1. non-crystalline Te-Se-Ge-In (24 at.% Se, 17 at.% Ge and 15 at.% In, balance Te): ML-r2SCAN with HSE06's shift (remark: a learned potential made the glass; this method failed a lab check) estimated Tauc gap 0.8 eV
2. amorphous Ge17In10Se73: ML-r2SCAN with HSE06's shift (remark: a learned potential made the glass; this method failed a lab check) estimated Tauc gap 1.6 eV